According to ML-r²SCAN, Mn2C (0001) (P-31m) has a workfunction of 4.50 eV. At the ML-HSEsol level, BaPbHf2Se6 (Pmn2_1) shows an optical dielectric constant of 9.1. According to ML-r2SCAN with hybrid band edges, amorphous B0.5Zr0.5O1.07N0.46 on a Si substrate (remark: a learned potential made the glass; this method failed a lab check) has a conduction band offset (CBO, barrier for electrons) of 1.17 eV. According to ML-r²SCAN, BaNbF7 (Pa-3) has a static dielectric constant ε_0 of 10.3. According to ML-r2SCAN+rVV10 and HSE06, tantalum trioxide (C2/m) has a static dielectric constant ε_0 of 18.9. According to ML-r2SCAN+rVV10, LaSF (001) (P4/nmm) covered by CaNb2O4 (011) (Pbcm) (remark: this method failed a lab check) has a work of separation per unit area of 1.02 J/m². According to ML-r²SCAN, Zr4Sn2CN (Pmmm) has a predicted band gap of 0.00 eV. At the ML-r2SCAN+U level, MnFeIn2O6 (Ibca) (for T = 300 K) shows a lattice contribution to thermal conductivity in the isotopically pure limit of 6.6 W/(m·K).